a-Co-P-Ni (17 at.% P and 14 at.% Ni, balance Co)
functional: ML-DFT (r2SCAN)
remark: a learned potential made the glass
per-atom formation energy: -0.1 eV per atom